Estimates for ideal, clean interfaces

| Compound | Theory | Remark | Work of separation [J/m²] |
|---|---|---|---|
| cubic GaAs(111)B/rhombohedral KHoS2(0001) junction | estimated r2SCAN+rVV10 | - | 0.69 |
| C2/m TaSb2(20-1) on Fd-3m HfMo2(110) | estimated r2SCAN+rVV10 | - | 3.06 |
| rhombohedral KDyS2(0001)/CrVO4-type InVO4(010) junction | estimated r2SCAN+rVV10 | - | 0.65 |
| orthorhombic Y3TaO7(110)/trigonal CaMg2As2(0001) junction | estimated r2SCAN+rVV10 | - | 1.11 |
| cubic NbC(100)/hexagonal ZrNi3(10-10) junction | estimated r2SCAN+rVV10 | - | 3.14 |
| B2 HoHg(100)/monoclinic ZnSiO3(110) junction | estimated r2SCAN+rVV10 | this method failed a lab check: work of separation | 2.59 |
| cubic MgPd(100)/cubic BeS(100) junction | estimated r2SCAN+rVV10 | this method failed a lab check: work of separation | 1.49 |
| tetragonal Ag2BaGeS4(100)/hexagonal YSF(0001) junction | estimated r2SCAN+rVV10 | - | 0.58 |
| cubic CoSi2(110)/tetragonal Ir3Si(101) junction | estimated r2SCAN+rVV10 | - | 4.49 |
| trigonal TiS2(0001)/hexagonal BeO(0001)A junction | estimated r2SCAN+rVV10 | - | 0.31 |
| TaN(10-10) [P-6m2]/monoclinic Al2O3(100) junction | estimated r2SCAN+rVV10 | this method failed a lab check: work of separation | 2.02 |
| Pt(001) on OsB2(210) (ruthenium diboride structure) | estimated r2SCAN+rVV10 | this method has passed no lab check, and failed one on pairs that react | 4.09 |
| trigonal HfTe2(0001)/tetragonal CuGaSe2(101) junction | estimated r2SCAN+rVV10 | this method failed a lab check: work of separation | 0.23 |
| tetragonal CoPt(100)/trigonal Ho2O2Se(0001) junction | estimated r2SCAN+rVV10 | this method failed a lab check: work of separation | 1.86 |
| body-centered cubic V(100)/orthorhombic Nb2C(100) junction | estimated r2SCAN+rVV10 | - | 4.73 |
| tetragonal Ta2Se(001)/C-type Lu2Si2O7(010) junction | estimated r2SCAN+rVV10 | this method failed a lab check: work of separation | 0.44 |
| tetragonal YSi2(001)/3C-Ag(110) junction | estimated r2SCAN+rVV10 | - | 2.16 |
| CsCl-type YbPd(111)/hexagonal YSi2(10-10) junction | estimated r2SCAN+rVV10 | - | 2.89 |
| film of Ca(111) on MgF2(100) | estimated r2SCAN+rVV10 | this method failed a lab check: a work of adhesion's change between two substrates | 0.49 |
| trigonal Ta2C(10-10)/cubic LaNi2(100) junction | estimated r2SCAN+rVV10 | - | 4.33 |
| trigonal Zr5Te6(10-10)/orthorhombic Cu3AsS4(010) junction | estimated r2SCAN+rVV10 | this method failed a lab check: work of separation | 0.99 |
| V(110) on MgTiO3(10−14) (ilmenite structure) | estimated r2SCAN+rVV10 | this method failed a lab check: a work of adhesion's change between two substrates | 2.21 |
| fcc Cu(110)/orthorhombic inverse perovskite Sr3SiO(001) junction | estimated r2SCAN+rVV10 | this method failed a lab check: work of separation | 1.52 |
| P-3m1 Ag2F(01-11) on R-3m Ti5Al2C3(0001) | estimated r2SCAN+rVV10 | - | 4.08 |